# Output of a DFT surrogate for materials that may not exist (not calculations)

When interstitial Al in Li3AlF6 in Pna21 is calculated with ML-r²SCAN with HSE06 band edges (remark: further charges may be stable), the (0/1-) level relative to the valence band maximum is 8.76 eV.
We ran ML-r²SCAN with HSE06 band edges on Li vacancy in Li4Zn(PO4)2 in P21/c (remark: further charges may be stable) and found that its (0/1-) level relative to the valence band maximum is 1.75 eV.
We ran ML-HSE06 on the Si$_{Ga}$ defect in AsGa$_2$Hf$_4$Ni$_4$Sb in P1 (remark: further charges may be stable) and found that its (0/1-) level relative to the valence band maximum is 0.91 eV.
We ran ML-HSE06 on F on O's site in Rb2WO4 in C2/m (remark: further charges may be stable) and found that its (0/1-) level relative to the valence band maximum is 5.26 eV.
When Ca on Al's site in Ga3AlP4 in P-43m is calculated with ML-r²SCAN with HSE06 band edges (remark: further charges may be stable), the (0/1-) level relative to the valence band maximum is 0.31 eV.
When the Al$_{Ta}$ defect in Be$_2$Mg$_2$O$_7$Ta$_4$Te$_7$ in C2/m is calculated with ML-DD-RSH-CAM (remark: further charges may be stable), the (0/1-) level relative to the valence band maximum is 0.13 eV.
When Li on Ca's site in Ca2NF in Fd-3m is calculated with ML-r²SCAN with HSE06 band edges (remark: further charges may be stable), the (0/1-) level relative to the valence band maximum is 0.85 eV.
When the C$_{As}$ defect in AsBePSn in I2$_1$2$_1$2$_1$ is calculated with ML-r²SCAN with HSE06 band edges (remark: further charges may be stable), the (0/1-) level relative to the valence band maximum is 0.02 eV.
When the C$_{Sb}$ defect in I$_3$Sb in R$\bar{3}$ is calculated with ML-r²SCAN+rVV10 with HSE06 band edges (remark: further charges may be stable), the (0/1-) level relative to the valence band maximum is 0.80 eV.
We ran ML-HSE06 on N vacancy in C5H8N2 in P21/c (remark: further charges may be stable) and found that its (0/1-) level relative to the valence band maximum is 4.07 eV.
We ran ML-r²SCAN with HSE06 band edges on the N$_{O}$ defect in 6H-perovskite Ba$_3$MgO$_9$Sb$_2$ (remark: further charges may be stable) and found that its (0/1-) level relative to the valence band maximum is 2.11 eV.
When the Dy$_{Mg}$ defect in Mg$_2$HfO$_4$ (magnesium hafnium oxide) in C2/m is calculated with ML-DD-RSH-CAM (remark: further charges may be stable; 4f levels left out), the (0/1-) level relative to the valence band maximum is 6.78 eV.
We ran ML-r²SCAN+rVV10 with HSE06 band edges on the Sb$_{Te}$ defect in Ag$_2$GeSTe$_3$Zn in R3 (remark: further charges may be stable) and found that its (0/1-) level relative to the valence band maximum is 0.34 eV.
When vanadium replacing tin in CaSnO$_3$ (calcium tin oxide) in Pnma is calculated with ML-r²SCAN with HSE06 band edges (remark: further charges may be stable), the (0/1-) level relative to the valence band maximum is 3.62 eV.
We ran ML-HSE06 on Li on Be's site in ZnBe3Te4 in P-43m (remark: further charges may be stable) and found that its (0/1-) level relative to the valence band maximum is 0.07 eV.
We ran ML-DD-RSH-CAM on the Vac$_{Br}$ defect in Br$_3$GdI$_3$Na$_3$ in R3 (remark: further charges may be stable) and found that its (0/1-) level relative to the valence band maximum is 4.92 eV.